Estimated by a model fitted to DFT

ML-estimated r2SCAN+rVV10 run on Mg4Nb2O9(0001) on a GeSe(100) substrate finished: work of separation per unit area = 0.6 J m-2
ML-estimated r2SCAN+rVV10 run on NiSi2(111) on a Bi2Te2S(0001) substrate (remark: this method failed a lab check: work of separation) finished: work of separation per unit area = 0.4 J m-2
ML-estimated r2SCAN+rVV10 run on Fd-3m LaPt2(110) on Fd-3m NdPt2(110) finished: work of separation per unit area = 3.6 J m-2
ML-estimated r2SCAN+rVV10 run on RuO2(101) on a Sr(0001) substrate finished: work of separation per unit area = 2.9 J m-2
ML-estimated r2SCAN+rVV10 run on SrMg(100) on a PbSe(110) substrate (remark: this method failed a lab check: work of separation) finished: work of separation per unit area = 1.4 J m-2
ML-estimated r2SCAN+rVV10 run on Im-3m W(111) on I41/amd Sn(101) finished: work of separation per unit area = 3.2 J m-2
ML-estimated r2SCAN+rVV10 run on ZnSe(110) on a Rb2O(110) substrate finished: work of separation per unit area = 0.4 J m-2
ML-estimated r2SCAN+rVV10 run on R-3c LaCuO3(11-20) on R-3m Ba3Nb2O8(0001) (remark: this method failed a lab check: work of separation) finished: work of separation per unit area = 0.7 J m-2
ML-estimated r2SCAN+rVV10 run on Pt2Si(112) on a LaGaO3(100) substrate (remark: this method failed a lab check: work of separation) finished: work of separation per unit area = 1.6 J m-2
ML-estimated r2SCAN+rVV10 run on Ir3Ge7(110) on a Rb2Te(110) substrate (remark: this method failed a lab check: work of separation) finished: work of separation per unit area = 0.8 J m-2
ML-estimated r2SCAN+rVV10 run on Ce(111)/polar orthorhombic hafnia-structured HfO2(110) interface (remark: this method failed a lab check: a work of adhesion's change between two substrates) finished: interface separation energy = 2 J m-2
ML-estimated r2SCAN+rVV10 run on TaSb2(10-1) on a Cr(111) substrate finished: work of separation per unit area = 2.8 J m-2
ML-estimated r2SCAN+rVV10 run on SrCu2O2(100) on a PbO(100) substrate finished: work of separation per unit area = 0.6 J m-2
ML-estimated r2SCAN+rVV10 run on tetragonal HfO2(100) on a PbF2(111) substrate finished: work of separation per unit area = 1.4 J m-2
ML-estimated r2SCAN+rVV10 run on ErAs(100) on a CoB(110) substrate finished: work of separation per unit area = 2.5 J m-2
ML-estimated r2SCAN+rVV10 run on Nb3Al2C(100) on a Mo3Te4(10-11) substrate finished: work of separation per unit area = 2.4 J m-2
ML-estimated r2SCAN+rVV10 run on ScPt3(100) on a FePt(001) substrate finished: work of separation per unit area = 5.6 J m-2
ML-estimated r2SCAN+rVV10 run on Nb3Pt(100) on a Ta2Te3(20-1) substrate finished: work of separation per unit area = 1.7 J m-2
ML-estimated r2SCAN+rVV10 run on cubic TaN(100) on an YSi(010) substrate finished: work of separation per unit area = 1.7 J m-2
ML-estimated r2SCAN+rVV10 run on R-3m NaTmS2(10-14) on P-4m2 AlInP2(001) [zincblende (100)] finished: work of separation per unit area = 0.9 J m-2
ML-estimated r2SCAN+rVV10 run on Fe3Al2Si4(021) on an ErAs(100) substrate finished: work of separation per unit area = 1.8 J m-2
ML-estimated r2SCAN+rVV10 run on Hf2S(0001) on a Cs(110) substrate finished: work of separation per unit area = 1.3 J m-2
ML-estimated r2SCAN+rVV10 run on BeS(111)B on a Hf2N2S(0001) substrate finished: work of separation per unit area = 1.3 J m-2
ML-estimated r2SCAN+rVV10 run on Tm(0001) on a rhombohedral Al2O3(01-12) substrate (remark: this method failed a lab check: work of separation) finished: work of separation per unit area = 2.1 J m-2
ML-estimated r2SCAN+rVV10 run on hexagonal Co(0001) on a Sn(110) substrate finished: work of separation per unit area = 2.4 J m-2
ML-estimated r2SCAN+rVV10 run on TiAl(001) on a CaCrO4(101) substrate (remark: this method failed a lab check: work of separation) finished: work of separation per unit area = 3.5 J m-2
ML-estimated r2SCAN+rVV10 run on Mg(10-10) on a Ta2Si(101) substrate finished: work of separation per unit area = 2.3 J m-2
ML-estimated r2SCAN+rVV10 run on YIr2(100) on a TaIr3(100) substrate finished: work of separation per unit area = 5.4 J m-2
ML-estimated r2SCAN+rVV10 run on R-3m Al4C3(0001) on P3121 GaAsO4(0001) finished: work of separation per unit area = 1.3 J m-2
ML-estimated r2SCAN+rVV10 run on ScGe(001) on an Y2Si2O7(110) substrate (remark: this method failed a lab check: work of separation) finished: work of separation per unit area = 1.2 J m-2
ML-estimated r2SCAN+rVV10 run on YbPd(110) on a TaP(001) substrate finished: work of separation per unit area = 3.1 J m-2
ML-estimated r2SCAN+rVV10 run on NbIr3(110) on a Pd(110) substrate finished: work of separation per unit area = 6 J m-2